Estimates for ideal, clean interfaces

With ML-predicted r2SCAN+rVV10, we obtain for C-terminated WC(0001) covered by Pt<sub>3</sub>Sn(111) (remark: this method has passed no lab check, and failed one on pairs that react) an interface separation energy of 4.14 J/m².

With ML-predicted r2SCAN+rVV10, we obtain for Fd-3m Ge(100) on Fm-3m MnSe(100) a work of separation per unit area of 0.97 J/m².

Calculations on the CsCl-type NdCd(100)/tetragonal WO<sub>3</sub>(001) interface with ML-predicted r2SCAN+rVV10 (remark: this method failed a lab check: work of separation) yield a work of separation per unit area of 3.88 J/m².

With ML-predicted r2SCAN+rVV10, we obtain for the rhombohedral NiS(11-20)/tetragonal Ti<sub>5</sub>Se<sub>4</sub>(110) interface a work of separation per unit area of 1.11 J/m².

Calculations on P63/mcm Sc5Si3(0001) on P63/m Sr3GaN3(0001) with ML-predicted r2SCAN+rVV10 (remark: this method failed a lab check: work of separation) yield a work of separation per unit area of 2.56 J/m².

With ML-predicted r2SCAN+rVV10, we obtain for the rock-salt InTe(111)/hexagonal CdSe(0001)B interface (remark: this method failed a lab check: work of separation) a work of separation per unit area of 0.68 J/m².

With ML-predicted r2SCAN+rVV10, we obtain for the tetragonal FeNi(001)/orthorhombic Si<sub>2</sub>N<sub>2</sub>O(100) interface (remark: this method failed a lab check: work of separation) a work of separation per unit area of 2.72 J/m².

Calculations on the bcc V(100)/orthorhombic BaCeO<sub>3</sub>(001) interface with ML-predicted r2SCAN+rVV10 (remark: this method failed a lab check: work of separation) yield a work of separation per unit area of 2.26 J/m².

Calculations on the corundum-type Mg<sub>4</sub>Nb<sub>2</sub>O<sub>9</sub>(0001)/hexagonal Na<sub>3</sub>P(0001) interface with ML-predicted r2SCAN+rVV10 yield a work of separation per unit area of 1.87 J/m².

With ML-predicted r2SCAN+rVV10, we obtain for the cubic CoO(100)/orthorhombic OsP<sub>2</sub>(101) interface a work of separation per unit area of 1.27 J/m².

With ML-predicted r2SCAN+rVV10, we obtain for the hexagonal C(0001)/cubic CdS(111)A interface (remark: this method failed a lab check: work of separation) a work of separation per unit area of 0.35 J/m².

With ML-predicted r2SCAN+rVV10, we obtain for the cubic SrMg(100)/tetragonal TiAlN<sub>2</sub>(110) [rock salt (100)] interface a work of separation per unit area of 1.27 J/m².